# Properties predicted by machine learning for materials that may not exist (not first-principles results)

| Crystal | Space group | Theory | Remark | Estimated band-gap energy [eV] |
|---|---|---|---|---|
| CdRuO3 | R-3 | ML-DFT-HSE06 | - | 1.68 |
| SrZnOS | Pnma | ML-DFT-HSE06 | - | 3.79 |
| RbAg3Br4 | I-42m | ML-DFT-HSE06 | - | 2.44 |
| LiScO2 | Pmc21 | ML-DFT-HSE06 | - | 5.94 |
| LiHSi2O5 | F222 | ML-DFT-HSE06 | - | 7.24 |
| Ag16ZnIn15Se16S15At | P1 | ML-HSEsol | - | 1.22 |
| V2Sb(AsO4)3 | C2/c | ML-DFT-HSE06 | - | 3.51 |
| C12H10Cl2Br6O8 | R-3 | ML-DFT-HSE06 | - | 4.28 |
| BaReN3 | C2/c | ML-DFT-HSE06 | - | 2.98 |
| PtTi2O5 | Pnma | ML-DFT-HSE06 | - | 2.05 |
| ordered K0.5Na2.5P | Immm | ML-DFT-HSE06 | - | 0.63 |
| SrMg5Ge3 | Cmcm | ML-DFT-HSE06 | - | 0.10 |
| HgNa12H12 | C2/c | ML-DFT-HSE06 | - | 2.87 |
| MgCd2Se2S | P4/nnc | ML-HSE06+D3 | - | 2.38 |
| ordered MnBr0.5Cl1.5 | C2/m | ML-DFT-HSE06 | - | 4.57 |
| GaPSe2S2 | R3m | ML-DD-RSH-CAM with spin-orbit coupling | - | 2.69 |
| SrPbI4 | Cm | ML-DFT-HSE06 | - | 3.43 |
| Ca6P3Sb | I4/m | ML-DD-r2SCANH with spin-orbit coupling | - | 1.82 |
| Sm4In2GaTe3As2 | P4/nmm | ML-DFT-HSE06 | 4f levels left out | 0.00 |
| Mg2ReB4F | R-3m | ML-DFT-HSE06 | - | 0.00 |
| Zr3GeP | P4/nmm | ML-DFT-HSE06 | - | 0.00 |
| Mo6AsTe | F4132 | ML-DFT-HSE06 | - | 0.00 |
| Na4MgAl2TiSe2S6 | C2/m | ML-GW (G0W0 from r2SCAN) | - | 1.98 |
| La3TmPa4Te16 | R-3m | ML-DFT-HSE06 | 4f levels left out | 1.00 |
| Am(OH)3 | P63/m | ML-DFT-HSE06 | - | 3.08 |
| Lu4MgCl6 | P63mc | ML-DFT-HSE06 | - | 0.94 |
| Dy6IrO12 | R-3 | ML-DFT-HSE06 | 4f levels left out | 2.12 |
| Cs2ZrW3O12 | P4332 | ML-DFT-HSE06 | - | 4.50 |
| ThBeGa2TeS5 | Cm | ML-HSE06+D3 | - | 2.08 |
| Ra21Sr3C8O40 | R-3m | ML-DFT-HSE06 | - | 4.36 |
| BeHgTe2 | C2/m | ML-DFT-HSE06 | - | 1.27 |
| HfIn3CoGe3 | F-43m | ML-DFT-HSE06 | - | 0.00 |